Q: What does ML-HSE06+D3 give for Ca2TeI2 in R-3m?
A: The predicted bandgap is 3.27 eV.

Q: What does ML-DD-RSH-CAM with spin-orbit coupling give for MgF2 (magnesium fluoride) in I4_1/amd?
A: The predicted bandgap is 11.26 eV.

Q: What does ML-HSE06 give for Ac3Yb3Se4Br5Cl5 in Cm?
A: The predicted bandgap is 1.75 eV.

Q: What does ML-HSE06 give for MgBe4Se2S3 in Imm2?
A: The predicted bandgap is 3.61 eV.

Task: estimate the ML-HSE06 result for Ag3Y3PuS8 (silver yttrium plutonium sulfide) in R-3m.
Answer: predicted bandgap 1.47 eV

Task: estimate the ML-HSE06 result for RbK2TlI4 in P2/m.
Answer: predicted bandgap 4.26 eV

Task: estimate the ML-HSE06 result for Sr8La3V8Bi3O34 in P-3m1.
Answer: predicted bandgap 1.21 eV

Q: What does ML-HSE06 give for BaCdH4 (barium cadmium hydride) in Pnma?
A: The predicted bandgap is 3.73 eV.

Task: estimate the ML-HSE06 result for BaLaCoRuO6 in P21.
Answer: predicted bandgap 2.25 eV

Task: estimate the ML-HSE06 result for Si15H22O2 in R-3m.
Answer: predicted bandgap 3.80 eV

Task: estimate the ML-HSE06 result for Ca3P2O2S6 in C2/m.
Answer: predicted bandgap 3.40 eV

Task: estimate the ML-GW (G0W0@r2SCAN) result for Ac2O(CN2)2 in P-1.
Answer: predicted bandgap 5.53 eV